compound, space group, functional, energy of cohesion [eV/atom]
AuY2O4, Cmce, ML-r2SCAN meta-GGA, 6.07
Al2PtCaB, I4mm, ML-r2SCAN meta-GGA, 4.86
Ni3GaZn6, P21/m, ML-r2SCAN meta-GGA, 2.71
Lu4CaN5, I4/m, ML-r2SCAN meta-GGA, 6.19